| crystal | space group | theory | remark | result |
|---|---|---|---|---|
| Mg2InGaRe4Ir3 | P-3m1 | ML-r²SCAN | - | estimated band gap 0.00 eV |
| NaCd2AlO4 (sodium cadmium aluminum oxide) | I-42m, No. 121 | ML-HSE06 | - | estimated band gap 2.66 eV |
| Ta2Co deposited on diamond(001) | - | ML-r²SCAN | - | interface energy 3.57 J/m² |
| Au with Ba in solid solution (800 K) | - | ML-r²SCAN | - | free energy of segregation to grain boundaries -1.58 eV |
| amorphous Ca31Te69 | - | ML-r²SCAN | a learned potential made the glass | static dielectric constant 21.5 |
| CoGe4 (cobalt germanide) | Cmmm, No. 65 | ML-r²SCAN | - | estimated band gap 0.00 eV |
| SeTa2O6 | Cc | ML-r²SCAN | - | bulk modulus 105 GPa |
| NaSr3CoO6 (sodium strontium cobalt oxide) | R-3c, No. 167 | ML-r2SCAN+U | - | formation energy -2.26 eV per atom |